## C7H9N3S (space group C2/c)
ML-r2SCAN+rVV10 results
remark: without LO-TO splitting
ω_max(Γ): 3217 1/cm

## C18H10N4 (space group P1), N vacancy
ML-HSE06 results
remark: further charges may be stable
donor level (+/0) above Ev: 0.07 eV